Machine-learning estimates for possibly hypothetical materials (not calculations)

crystal, method, remark, electron barrier from the first layer into the second [eV]
InP/Ga0.75In0.25P (substrate: InP(001)), ML-HSE06 + SOC, this method failed a lab check, 0.19